Learned estimates of DFT results for materials that may not exist (not simulated directly).

With ML-DFT (r2SCAN), we obtain for Sc3Au2Cu [P-3m1] a worst-axis resistivity scaling figure of merit ρ$_0$ × λ of 13 ×10⁻¹⁶ Ω m².

Calculations on tetragonal In15 La1 Mg4 [No. 123] with ML-DFT (r2SCAN) yield a worst-axis resistivity scaling figure of merit ρ$_0$ × λ of 16 ×10⁻¹⁶ Ω m².

With ML-DFT (r2SCAN), we obtain for tetragonal Fe1 Mn4 Nb5 [No. 123] a worst-axis resistivity scaling figure of merit ρ$_0$ × λ of 24 ×10⁻¹⁶ Ω m².

With ML-DFT (r2SCAN), we obtain for orthorhombic Co1 Cr1 Rh2 [No. 25] a worst-axis resistivity scaling figure of merit ρ$_0$ × λ of 13 ×10⁻¹⁶ Ω m².

With ML-DFT (r2SCAN), we obtain for orthorhombic As1 N1 Zr1 [No. 62] a worst-axis resistivity scaling figure of merit ρ$_0$ × λ of 290 ×10⁻¹⁶ Ω m².

Calculations on orthorhombic Cu4 Sr1 Zn2 [No. 20] with ML-DFT (r2SCAN) yield a worst-axis resistivity scaling figure of merit ρ$_0$ × λ of 16 ×10⁻¹⁶ Ω m².

Calculations on La4SbSi3 [I-4m2] with ML-DFT (r2SCAN) yield a worst-axis resistivity scaling figure of merit ρ$_0$ × λ of 44 ×10⁻¹⁶ Ω m².

With ML-DFT (r2SCAN), we obtain for tetragonal Co3 Pt1 Sn4 Sr2 [No. 115] a worst-axis resistivity scaling figure of merit ρ$_0$ × λ of 58 ×10⁻¹⁶ Ω m².

Calculations on rhombohedral Ca6 Pd1 Sr8 [No. 148] with ML-DFT (r2SCAN) yield a worst-axis resistivity scaling figure of merit ρ$_0$ × λ of 38 ×10⁻¹⁶ Ω m².

Calculations on tetragonal Nb2 Ni1 W1 [No. 123] with ML-DFT (r2SCAN) yield a worst-axis resistivity scaling figure of merit ρ$_0$ × λ of 11 ×10⁻¹⁶ Ω m².

With ML-DFT (r2SCAN), we obtain for tetragonal As1 Ir2 Pd6 Si4 Sn3 Sr4 [No. 129] a worst-axis resistivity scaling figure of merit ρ$_0$ × λ of 68 ×10⁻¹⁶ Ω m².

With ML-DFT (r2SCAN), we obtain for tetragonal Ba3 Co1 [No. 123] a worst-axis resistivity scaling figure of merit ρ$_0$ × λ of 71 ×10⁻¹⁶ Ω m².